The (100) surface of C2H20BeLi2N6O22P6 (P-1) (from the bulk band edges) was studied in ML-r2SCAN+rVV10, where its E_vac − E_VBM equals 6.95 eV.
Within ML-HSE06, the (10-12) surface of Ca3As2 (P-3m1) (from the bulk band edges) is found to have an E_vac − E_VBM of 3.67 eV.
Within ML-r2SCAN, a (10-10) slab of hexagonal InNiDy3S7 (P6_3) (from the bulk band edges) (remark: 4f levels left out) is found to have an E_vac − E_VBM of 5.93 eV.
Within ML-r2SCAN, a (010) slab of monoclinic NbScSr2O6 (P2_1/c) (from the bulk band edges) is found to have an E_vac − E_VBM of 6.69 eV.
A (101) slab of orthorhombic GaCdSbTe (Pca2_1) (from the bulk band edges) was studied in ML-HSE06, where its E_vac − E_VBM equals 5.10 eV.
Within ML-r2SCAN, the (10-10) surface of BaMgBe3GeO7 (P63mc) (from the bulk band edges) is found to have an E_vac − E_VBM of 5.96 eV.
Within ML-r2SCAN+U, a (001) slab of orthorhombic BaZn2P2O7F2 (Pmmn) (from the bulk band edges) is found to have an E_vac − E_VBM of 6.99 eV.
Within ML-HSE06, the (001) surface of NaAgFe2S4 (P21) (from the bulk band edges) is found to have an E_vac − E_VBM of 6.35 eV.
Within ML-HSE06, the (102) surface of Mg2HgBeTe4 (I-42m) (from the bulk band edges) is found to have an E_vac − E_VBM of 5.90 eV.
Within ML-r2SCAN, a (101) slab of monoclinic AlIn2MnS6 (C2/c) (from the bulk band edges) is found to have an E_vac − E_VBM of 6.05 eV.
A (102) slab of tetragonal FeMoO4 (iron(II) molybdate) (P-42_1m) (from the bulk band edges) was studied in ML-HSE06, where its E_vac − E_VBM equals 6.75 eV.
A (911) slab of orthorhombic SnAl2Te4 (Cccm) (from the bulk band edges) was studied in ML-HSE06, where its E_vac − E_VBM equals 5.50 eV.